Estimated by a model fitted to DFT

Formula  Symmetry  Case  Method  Remark  Result
monoclinic Ga2O3  -  germanium-boron pair (Ge_Ga–B_Ga)  ML-estimated HSE06  shallow levels aren't counted  transition level above valence band (+2/+1) 0.29 eV
monoclinic HfO2  P2_1/c  copper-tantalum pair (Cu_i–Ta_Hf)  ML-predicted HSE06  -  binding energy (positive if they attract) (Ta_Hf(0) + Cu_i(0) → Ta_Hf–Cu_i(0)) 0.66 eV